Estimated by a model fitted to DFT

1. 4H-SiC (space group P6_3mc), Zr replacing Si adjacent to a missing C atom: ML-predicted HSE06 hybrid DFT (remark: shallow levels aren't counted) charge-state transition level (-1/-2) referenced to the VBM 2.54 eV
2. alpha-quartz SiO2 (space group P3_221), As replacing Si adjacent to Te replacing O: ML-estimated HSE06 hybrid DFT (remark: shallow levels aren't counted) charge-state transition level (+3/+2) referenced to the VBM 0.15 eV
3. monoclinic HfO2 (space group P2_1/c), antisite O on the Hf sublattice adjacent to Sn replacing Hf: surrogate HSE06 hybrid DFT (remark: shallow levels aren't counted) charge-state transition level (+2/+1) referenced to the VBM 0.96 eV
4. α-Al2O3 (space group R-3c), Cd replacing Al adjacent to an interstitial N atom: estimated HSE06 hybrid DFT (remark: shallow levels aren't counted) charge-state transition level (+2/+1) referenced to the VBM 0.84 eV
5. β-Si3N4, Hf replacing Si adjacent to S replacing N: ML-estimated HSE06 hybrid DFT (remark: shallow levels aren't counted) charge-state transition level (+1/0) referenced to the VBM 3.81 eV
6. Hf1 O4 Zr1 (space group Pc), Cd replacing Zr adjacent to Ti replacing Zr, chemically ordered alloy: ML-estimated HSE06 hybrid DFT (remark: shallow levels aren't counted) charge-state transition level (+2/+1) referenced to the VBM 0.37 eV
7. As1 Ga1, Sb replacing Ga adjacent to Zr replacing Ga: ML-estimated HSE06 hybrid DFT (remark: shallow levels aren't counted) charge-state transition level (+2/+1) referenced to the VBM 1.2 eV
8. beta-Ga2O3 (space group C2/m), F replacing O adjacent to W replacing Ga: ML-estimated HSE06 hybrid DFT (remark: shallow levels aren't counted) charge-state transition level (+4/+3) referenced to the VBM 1.4 eV
9. hexagonal BN, Al replacing B adjacent to K replacing B: estimated HSE06 hybrid DFT (remark: shallow levels aren't counted) charge-state transition level (0/-1) referenced to the VBM 2.54 eV
10. cubic diamond (C), interstitial Na atom adjacent to an interstitial Na atom: ML-estimated HSE06 hybrid DFT (remark: shallow levels aren't counted) charge-state transition level (+2/0) referenced to the VBM 4.46 eV
11. m-ZrO2, In replacing Zr adjacent to an interstitial C atom: ML-predicted HSE06 hybrid DFT (remark: shallow levels aren't counted) charge-state transition level (+3/0) referenced to the VBM 3.04 eV
12. Ge, substitutional N adjacent to an interstitial C atom: ML-predicted HSE06 hybrid DFT (remark: shallow levels aren't counted) charge-state transition level (0/-1) referenced to the VBM 0.52 eV
13. O1 Zn1, Al replacing Zn adjacent to an interstitial Cr atom: ML-estimated HSE06 hybrid DFT (remark: shallow levels aren't counted) charge-state transition level (+4/+3) referenced to the VBM 0.13 eV
14. Ga1 N1, Ge replacing Ga adjacent to Na replacing Ga: surrogate HSE06 hybrid DFT (remark: shallow levels aren't counted) charge-state transition level (0/-1) referenced to the VBM 0.76 eV